# Values estimated by a neural network for real and hypothetical materials (not simulated directly)

[ML-HSE06 hybrid DFT] SrGdO2Br (Cmcm), (130) surface, from the bulk band edges: ionization potential = 5.62 eV
[ML-r2SCAN meta-GGA] CaTi2O5 (Cmcm), (130) surface, from the bulk band edges: ionization potential = 6.30 eV
[ML-HSE06 hybrid DFT] GaNiGeO3F3 (P21/c), (111) surface, from the bulk band edges: ionization potential = 9.08 eV
[ML-HSE06 hybrid DFT] SrYScTe4 (P2/m), (111) surface, from the bulk band edges: ionization potential = 4.96 eV
[ML-r2SCAN meta-GGA] Be2OSe (I-42d), (101) surface, from the bulk band edges: ionization potential = 6.57 eV
[ML-r2SCAN meta-GGA] Y6WS3O9 (R-3), (21-34) surface, from the bulk band edges: ionization potential = 5.24 eV
[ML-HSE06 hybrid DFT] Li2SrNiH8 (P-3m1), (01-11) surface, from the bulk band edges: ionization potential = 5.05 eV
[ML-HSE06 hybrid DFT] LiSbSe2 (R-3), (10-11) surface, from the bulk band edges: ionization potential = 5.38 eV
[ML-HSE06 hybrid DFT] YHfNbO6 (P2/c), (011) surface, from the bulk band edges: ionization potential = 7.31 eV
[ML-r2SCAN meta-GGA] K3CaH5 (I4/mcm), (110) surface, from the bulk band edges: ionization potential = 3.95 eV
[ML-HSE06 hybrid DFT] Bi2TeS2 (P321), (02-21) surface, from the bulk band edges: ionization potential = 5.58 eV
[ML-r2SCAN+rVV10] C10H4O4Ba (P-1), (101) surface, from the bulk band edges: ionization potential = 6.10 eV